Machine-learning estimates, not calculations

Calculations on the nearest-neighbour configuration of B substituting for Si and a single Ca atom replacing Si in β-Si3N4 with ML-predicted HSE06 yield an energy lowering upon pairing, B_Si(-1) + Ca_Si(-2) → B_Si–Ca_Si(-3) of -0.82 eV.